zirconium gallium nickel selenide (ZrGa₂NiSe₆) (space group Ama2, orthorhombic); ML-r2SCAN+SOC; SOC-induced conduction-band spin splitting 2.6 meV